Estimates, from a fitted model

# ML-estimated enthalpy of formation [eV atom⁻¹]
orthorhombic NiSBr4 (Cmcm) | -0.42
Mn3Eu2NiPt24 | -0.33
Rb2KCeCl6 | -2.44
VGa | -0.30
LiCeF5 | -3.73
YbGe2 | -0.61
NdFe0.29Co0.71O2.985 | -2.65
CuTa | 0.01
NiBW | -0.33
hexagonal Si5Rh2 (P6_3/mmc) | -0.41
RbBrCl2 | -1.22
RhBr3 | -0.59
AgHgBr2 | -0.48
KBi | -0.44
HoCl3O12 | -0.63
Ta3Bi4O10 | -2.11
In4C3 | 0.56
Cd2Sn3Se8 | -0.48
Ga4C3 | 0.16
MoS3 | -0.64
Sr2Y2Mn2O9 | -3.02
Ru2Pd | 0.06
Ti2Si5 | -0.54
HfSe2O8 | -1.56
Ir2PtSi | -0.46
BaSrC2O6 | -2.53
Cs8Cd2Te3Br18 | -1.38
SrLu2Ge3O10 | -2.80
SrCr2I6Br2 | -1.02
CeIr13 | -0.14
Eu1.9Ba0.1Hf | -0.04
CrS3 | -0.63